hexagonal gallium(III) sulfide (Ga2S3) [P6_1, no. 169], V_{S}×, S-rich
functional: ML-r2SCAN+rVV10
defect formation energy: 1.96 eV

(-111) triclinic RbKPbSnBr2I4 surface [P-1, no. 2]
functional: ML-r2SCAN+rVV10
γ_surf: 0.20 J m⁻²

amorphous LaSiAlON (16.3 at.% La, 13.1 at.% Si, 10.3 at.% Al, 48.2 at.% O and 12 at.% N)
functional: an ML model of a learned potential
mass per unit volume: 4.51 g/cm3

BaCd on amorphous Al2O3 with 2 O/nm² between them
functional: ML-DFT (r2SCAN)
remark: a learned potential made the glass
work of separation W_sep without relaxation: 2.22 J m⁻²

amorphous Fe-Zn-B (21 at.% Zn and 12 at.% B, balance Fe)
functional: ML-DFT (r2SCAN)
remark: a learned potential made the glass
density (d): 7.48 g/cm3

amorphous silicon lanthanum aluminum oxide (La/(Si+La+Al) = 0.33, Al/(Si+La+Al) = 0.29)
functional: an ML model of a learned potential
mass per unit volume: 3.96 g/cm3

FeI2 in bilayer form
functional: ML-r2SCAN+rVV10
remark: this method failed a lab check
ideal work of separation: 0.216 J m⁻²

EuAlZr2Ga [I4mm]
functional: ML-r2SCAN+rVV10
estimated band gap: 0.00 eV

amorphous Si31Al27Zr27Ti15 oxide
functional: ML-r2SCAN+rVV10
remark: a learned potential made the glass
Young's modulus: 104 GPa

hexagonal Nb2NB [P6_3/mmc, no. 194]
functional: ML-DFT (r2SCAN)
electrical resistivity at 300 K: 22.2 uOhm cm

trigonal Mg3AlZn2SbSe5 [P-3, no. 147], temperature: 300
functional: ML-r2SCAN+rVV10
isotopically pure average lattice thermal conductivity at room temperature (r2SCAN, BTE): 5.4 W m-1 K-1

monoclinic HoAgSn [P2/c, no. 13]
functional: ML-DFT (r2SCAN)
electrical resistivity at 300 K: 40.5 uOhm cm

amorphous Zr0.6Ca0.4O1.6 on 4H-SiC
functional: ML-r2SCAN with hybrid band edges
remark: a learned potential made the glass; this method failed a lab check
conduction band step from 4H-SiC to Zr0.6Ca0.4O1.6: 0.25 eV

amorphous Fe-Co-B (22 at.% Co and 16 at.% B, balance Fe)
functional: ML-DFT (r2SCAN)
remark: a learned potential made the glass
density (d): 7.67 g/cm3

tetragonal Ca5Zn2Ga [I4/mcm, no. 140]
functional: ML-DFT (r2SCAN)
G-modulus: 15.8 GPa

orthorhombic SrP8N14 [Cmcm, no. 63]
functional: ML-DFT (r2SCAN)
remark: without LO-TO splitting
highest Γ-point phonon frequency: 1402 cm⁻¹

(150) monoclinic InPSe2S2 surface [C2, no. 5]
functional: ML-r2SCAN+rVV10
ionisation energy: 6.16 eV

rhombohedral SiAsTe3 [R-3, no. 148], N_{Te}
functional: ML-hybrid DFT (HSE06)
remark: further charges may be stable
acceptor ionization energy (1-/0): 0.00 eV

(012) monoclinic AlFeB2 surface [P2_1/m, no. 11]
functional: ML-DFT (r2SCAN)
γ_surf: 1.78 J m⁻²

orthorhombic Mn3Cr2Fe4Mo4Cl2O17 [Pmn2_1, no. 31], at 300 K
functional: ML-r2SCAN+U+rVV10
isotopically pure lattice thermal conductivity: 5.5 W m-1 K-1

monoclinic Ga3Sb17 [Cm, no. 8]
functional: ML-r2SCAN+rVV10
G-modulus: 22.7 GPa

Li2Sc3In3P4S4 [P-4]
functional: ML-DFT (r2SCAN)
estimated band gap: 1.02 eV

Sn [I41/amd], dilute Zn solute
functional: ML-DFT (r2SCAN)
solution energy referenced to the solute's elemental chemical potential: 0.35 eV

trigonal BaLi2Si3Se5S3 [P-3m1, no. 164], V_{S}×, S-rich
functional: ML-r2SCAN+rVV10
defect formation energy: 2.55 eV